Surrogate-model predictions

trigonal Co2AlSi2(01-11)/tetragonal HfH2(101) junction by surrogate r2SCAN+rVV10 → work of separation (WoS) 2.69 J/m^2
Bi(0001)/YB2(10−11) by surrogate r2SCAN+rVV10 (remark: this method has passed no lab check, and failed one on pairs that react) → interfacial cleavage energy 1.26 J/m^2
body-centered cubic Ta(111)/cubic FeCo(110) junction by surrogate r2SCAN+rVV10 → work of separation (WoS) 4.34 J/m^2
cubic ZrIr3(100)/tetragonal VNi3(001) junction by surrogate r2SCAN+rVV10 → work of separation (WoS) 6.21 J/m^2
TaN(10-10) (P-6m2)/t-ZrO2(001) junction by surrogate r2SCAN+rVV10 (remark: this method failed a lab check: work of separation) → work of separation (WoS) 0.8 J/m^2
I4/mmm Gd2BiO2(103) on I4/mcm TiSb2(101) by surrogate r2SCAN+rVV10 → work of separation (WoS) 1.28 J/m^2
trigonal Ta2C(0001)/rhombohedral As(0001) junction by surrogate r2SCAN+rVV10 → work of separation (WoS) 2.4 J/m^2
antifluorite Ir2P(100)/anti-ThCr2Si2-type Gd2BiO2(103) junction by surrogate r2SCAN+rVV10 → work of separation (WoS) 2.78 J/m^2